Machine-learning estimates, not calculations

With ML-predicted HSE06, we obtain for chlorine in place of one arsenic atom next to substitutional zirconium on the gallium sublattice in CuAu-I ordered InGaAs2 (an ordered alloy) (remark: shallow levels aren't counted) a +3/+2 ionization level above the VBM of 0.14 eV.
With ML-HSE06, we obtain for S on O's site next to interstitial H in rutile TiO2 (remark: shallow levels aren't counted) a +1/0 thermodynamic level (from VBM) of 3.32 eV.
With surrogate HSE06, we obtain for a Te_N substitution paired with a Ga_i interstitial in alpha-GaN (remark: shallow levels aren't counted) a +1/0 ionization level above the VBM of 3.18 eV.
With ML-predicted HSE06, we obtain for the Ca_Zr-C_i complex in HfZrO4 (Pc) (an ordered alloy) (remark: shallow levels aren't counted) a transition level for +2/-1 relative to the VBM of 3.44 eV.
Calculations on a vacancy of Al next to interstitial Li in θ-Al2O3 with surrogate HSE06 (remark: shallow levels aren't counted) yield a transition level above valence band (0/-1) of 1.08 eV.
With ML-HSE06, we obtain for a nearest-neighbor pair of Na at a Sn site and Cd on the Sn site in rutile SnO2 (remark: shallow levels aren't counted) a position of the -4/-5 level above the VBM of 2.76 eV.
With ML-estimated HSE06, we obtain for B replacing a Si atom paired with interstitial Cu in α-quartz SiO2 (remark: shallow levels aren't counted) a ε(0/-2) above the valence band maximum of 6.86 eV.
Calculations on the F_Te-Ga_Cd complex in cubic CdTe with surrogate HSE06 (remark: shallow levels aren't counted) yield a +2/0 level relative to the VBM of 1.07 eV.